- Co2AlB2(001) surface (C2/m): ML-RPBE adsorption energy of S by RPBE -1.47 eV